These calculated values have been blurred a little, so none is exact

formula  case  functional  barrier to long-range migration in three dimensions [eV]
bcc niobium metal  F interstitial migration  approximate r2SCAN  0.33